| Crystal | Symmetry | Method | Predicted bandgap [eV] |
|---|---|---|---|
| PtIrGa2La8 | P-43m, no. 215 | ML-r²SCAN | 0.00 |
| Cu4Hf4K4Se3O9 | P1, no. 1 | ML-r²SCAN+D4 | 1.81 |
| In4SrS7 | C2, no. 5 | ML-r²SCAN+rVV10 | 2.13 |
| C16H13BN2 | P21, no. 4 | ML-r²SCAN+rVV10 | 2.38 |
| AcI2Br | Cmcm, no. 63 | ML-r²SCAN+rVV10 | 3.28 |
| Hf2PbCs2O6 | P21/c, no. 14 | ML-r²SCAN | 3.42 |
| Al3BC3 | Pnma, no. 62 | ML-r²SCAN | 2.04 |
| TiNaOF3 | Cmc21, no. 36 | ML-r²SCAN | 3.83 |
| SiAsTe3 | P-4, no. 81 | ML-optB86b-vdW | 0.55 |
| Co4TiSrP4 | P4/mmm, no. 123 | ML-r²SCAN | 0.00 |
| Sr2RuO6Np | P4/nmm | ML-r²SCAN | 0.00 |
| Ti3PtRh12H4 | P4/mmm | ML-r²SCAN | 0.00 |